Estimates, from a fitted model

Near room temperature, the ML-estimated modulus of compression of DyFeH$_{5}$ is 100 GPa. Near room temperature, the ML-estimated modulus of compression of Nb$_{2}$BSe is 162 GPa. Near room temperature, the ML-estimated modulus of compression of CaFeMn$_{2}$O$_{6}$ (No. 15) is 175 GPa. Near room temperature, the ML-estimated modulus of compression of Sb$_{2}$SeI is 26.9 GPa.